Surrogate-model predictions

rutile SnO2 (space group P42/mnm), N on O's site next to interstitial Ni / estimated HSE06 (remark: shallow levels aren't counted) / (3+/2+) triple donor level above the valence band 0.26 eV
ferroelectric orthorhombic hafnium oxide, Al–Te defect pair (Al_Hf–Te_O) / surrogate HSE06 (remark: shallow levels aren't counted) / (3+/+) transition level above the valence band 1.7 eV
ZnSe (zinc selenide), Ga–I defect pair (Ga_Zn–I_Se) / surrogate HSE06 / association energy (energy cost of separating the pair) for (Ga_Zn-I_Se)⁰ formed from Ga_Zn⁻ + I_Se⁺ 0.76 eV
2H-MoS2 (space group P63/mmc), F on S's site next to Y on Mo's site / ML-estimated HSE06 / association energy (energy cost of separating the pair) for neutral pair from neutral constituents 2.14 eV
Si (silicon), Co–Li defect pair (Co_i–Li_i) / estimated HSE06 (remark: shallow levels aren't counted) / (2+/+) double donor level above the valence band 0.68 eV
monoclinic HfZrO4 (HZO) (space group Pc, no. 7), Mg–Li defect pair (Mg_Hf–Li_i), compositionally ordered alloy / ML-predicted HSE06 (remark: shallow levels aren't counted) / (+/-) transition level above the valence band 0.91 eV
SiC (space group P63mc), As migration by the interstitial mechanism, 4H, charge +3 / ML-estimated r²SCAN / migration barrier 2.55 eV
monoclinic ZrO2 (space group P21/c), Ti on Zr's site next to W on Zr's site / ML-HSE06 (remark: shallow levels aren't counted) / (-/2-) double acceptor level above the valence band 4.93 eV
beta-Ga2O3 (space group C2/m), Na on Ga's site next to interstitial vanadium (V, which isn't a vacancy) / ML-HSE06 (remark: shallow levels aren't counted) / (+/0) donor level above the valence band 2.83 eV
MgO (magnesium oxide), Li–P defect pair (Li_Mg–P_Mg) / ML-estimated HSE06 / association energy (energy cost of separating the pair) for neutral pair from neutral constituents 5.64 eV
cubic C (carbon) (space group Fd-3m, no. 227), diffusion of interstitial Zn, diamond-cubic, 2+ charge state / surrogate r²SCAN / migration barrier 1.24 eV
alpha-quartz germanium dioxide (space group P3121, no. 152), Ni–P defect pair (Ni_Ge–P_Ge) / ML-estimated HSE06 (remark: shallow levels aren't counted) / (+/0) donor level below the conduction band 3.55 eV
tetragonal SnO (tin monoxide) (space group P4/nmm, no. 129), diffusion of interstitial Te, tetragonal, 2+ charge state / ML-predicted r²SCAN / migration barrier 0.86 eV
C-type scandium oxide, C–C defect pair (C_O–C_i) / ML-predicted HSE06 (remark: shallow levels aren't counted) / (6+/4+) transition level above the valence band 1.51 eV
Ge (germanium), S–Te defect pair (S_Ge–Te_Ge) / ML-predicted HSE06 (remark: shallow levels aren't counted) / (2+/0) transition level above the valence band 0.65 eV
rhombohedral LaAlO3 (space group R-3c), C on La's site next to Cd on La's site / ML-HSE06 (remark: shallow levels aren't counted) / (2+/+) double donor level below the conduction band 4.87 eV
hexagonal lanthanum oxide, Mn–Na defect pair (Mn_i–Na_i) / ML-estimated HSE06 / association energy (energy cost of separating the pair) for (Mn_i-Na_i)⁶⁺ formed from Mn_i⁵⁺ + Na_i⁺ -0.4 eV
cuprite cuprous oxide, Fe–Na defect pair (Fe_i–Na_i) / ML-HSE06 / association energy (energy cost of separating the pair) for (Fe_i-Na_i)⁺ formed from Fe_i⁰ + Na_i⁺ 0.05 eV
wurtzite GaN (space group P63mc), Sr on Ga's site next to interstitial F / ML-estimated HSE06 / association energy (energy cost of separating the pair) for neutral pair from neutral constituents 1.4 eV
2H-WSe2 (space group P63/mmc), Ti on W's site next to Zn on W's site / surrogate HSE06 (remark: shallow levels aren't counted) / (0/-) acceptor level below the conduction band 1.29 eV
GaAs (space group F-43m), W migration by the interstitial mechanism, zinc-blende, charge 0 / ML-predicted r²SCAN / migration barrier 1.24 eV
wurtzite AlN (space group P63mc), Br on N's site next to interstitial Cl / ML-estimated HSE06 / association energy (energy cost of separating the pair) for (Br_N-Cl_i)⁺ formed from Br_N²⁺ + Cl_i⁻ 1.56 eV
InP (indium phosphide), Be–Ga defect pair (Be_In–Ga_P) / ML-predicted HSE06 (remark: shallow levels aren't counted) / (3+/+) transition level below the conduction band 0.94 eV
zinc-blende GaP (space group F-43m), Be on Ga's site next to interstitial Li / surrogate HSE06 / association energy (energy cost of separating the pair) for neutral pair from neutral constituents 2.74 eV